Properties predicted by machine learning for possibly hypothetical materials (not calculations).

formula & symmetry & functional & result \\
\hline
Zn5Bi12Se10S13 & P4/mmm & ML-r2SCAN and r2SCAN+rVV10 & high-frequency dielectric constant 13.6 \\
SrLu2S4 & Cmcm & ML-r2SCAN and r2SCAN+rVV10 & high-frequency dielectric constant 5.60 \\
AgCrMo2O8 & P2/c & ML-r2SCAN+U and HSE06 & high-frequency dielectric constant 4.99 \\
KTlTe & Pnma & ML-HSE06 & high-frequency dielectric constant 7.11 \\
ZnGaAlTe2S2 & P1 & ML-HSE06 & high-frequency dielectric constant 6.44 \\
KLuBeS3 & Cmcm & ML-r2SCAN & high-frequency dielectric constant ε∞ (r2SCAN) 4.37 \\
Zn2Ge2As3P & C2 & ML-r2SCAN & high-frequency dielectric constant 12.6 \\
YSc15Te14S10 & P-1 & ML-r2SCAN & high-frequency dielectric constant ε∞ (r2SCAN) 9.1 \\
CsK2BP2 & C2/c & ML-r2SCAN & high-frequency dielectric constant ε∞ (r2SCAN) 4.06 \\
Fr2ScVAg2F12 & R-3 & ML-r2SCAN & high-frequency dielectric constant ε∞ (r2SCAN) 3.30 \\
CsSnAs & Pmm2 & ML-r2SCAN & high-frequency dielectric constant ε∞ (r2SCAN) 7.96 \\
Cs2Cu3F8 & C2/m & ML-HSE06 & high-frequency dielectric constant 2.15 \\
Cs3NaCu4Se8 & P63/mmc & ML-r2SCAN & high-frequency dielectric constant 6.55 \\
CaAg2V4O12 & P4/nbm & ML-r2SCAN & high-frequency dielectric constant 4.46 \\
Sr4FeMoO8 & Pc & ML-HSE06 & high-frequency dielectric constant 4.44 \\
Ba12Al14O33 & P1 & ML-PBE0 & high-frequency dielectric constant 2.84 \\